# Values estimated by a neural network for possibly hypothetical materials (not simulated directly)

[ML-r2SCAN+rVV10] FrCsRbP2Br9 (C2/m): valence-band hole effective mass = 1.4 mₑ
[ML-r2SCAN+rVV10 with HSE06 band edges] P-3m1 SrMg2Bi2(0001) on R-3m RbTmS2(0001) (remark: 4f levels left out): VBO (SrMg2Bi2 − RbTmS2) = -0.5 eV
[ML-r2SCAN meta-GGA] cubic Ba6OsIn2O (Fm-3m, #225): ΔHf = -0.7 eV atom⁻¹
[ML-BEEF-vdW, on RPBE's structures] orthorhombic La5B6Ru8Rh (111) (Cmcm, #63): COOH adsorption energy (BEEF-vdW) = -2.1 eV
[ML-r2SCAN meta-GGA] hexagonal titanium (Ti) (P6_3/mmc, #194), Ni at infinite dilution: enthalpy of solution from the pure element = 0.3 eV
[ML-r2SCAN meta-GGA] BaV2CaF8 (C2/c): G-modulus = 25 GPa
[ML-r2SCAN meta-GGA] HfSiO4–MnHf interface (remark: a learned potential made the glass): work per unit area to separate the interface without relaxation = 2.5 J/m^2
[ML-HSE06 hybrid DFT] gallium-germanium-antimony-selenium glass (7 at.% Ga, 9 at.% Ge, 25 at.% Sb and 59 at.% Se) (remark: a learned potential made the glass): predicted bandgap without tail states = 2.0 eV
[ML-DFT (PBEsol)] cubic Sc2Rh6C (110) (Fm-3m, #225): surface energy = 2.5 J/m^2
[ML-r2SCAN meta-GGA] orthorhombic Cs4Sb6OsCl2O12 (P2_12_12, #18): predicted bandgap energy = 1.3 eV
[ML-r2SCAN meta-GGA] Ce2In8Cu4Pt2Au3 (P3m1), (11-20) surface: surface energy = 1.0 J/m^2
[ML-r2SCAN with hybrid band edges] Be0.8Y0.2O1.1/SiGe (remark: a learned potential made the glass; this method failed a lab check): conduction band offset (Be0.8Y0.2O1.1 minus SiGe) = 2.9 eV
[ML-DD-r2SCANH with spin-orbit coupling] monoclinic Li4AlOsO6 (C2, #5): predicted bandgap energy = 3.5 eV
[ML-r2SCAN meta-GGA] orthorhombic Mg2Al3Ga2Fe4Pd2 (Cmm2, #35): predicted bandgap energy = 0.0 eV
[ML-RPBE] tetragonal Pt3Ta (100) (I4/mcm, #140): E_vac − EF = 4.9 eV
[ML-r2SCAN with HSE06's shift] Ba26.1La22Al2O25.4N24.5 glass (remark: a learned potential made the glass; this method failed a lab check): predicted band gap energy by the Tauc method = 2.4 eV